Surrogate-model predictions for real and hypothetical materials (not simulated directly)

* ordered Hg₀.₂₅Cd₀.₇₅S (space group #215), substitutional Cr on the Cd site (Cr_Cd): ML-HSE (remark: further charges may be stable) transition level above valence band (+1/0) 0.8 eV
* TeF₄ (space group #139), Li interstitial (Liᵢ): ML-DD-RSH-CAM (remark: further charges may be stable) transition level above valence band (+1/0) 5.3 eV
* Zn₂GaO₂N (space group #36), substitutional C on the N site (C_N): ML-r2SCAN with HSE06 band edges (remark: further charges may be stable) transition level above valence band (+1/0) 0.8 eV
* ZnSnP₂ (space group #122), vacancy on the P sublattice (V_P): ML-DD-RSH-CAM (remark: further charges may be stable) transition level above valence band (+1/0) 0.6 eV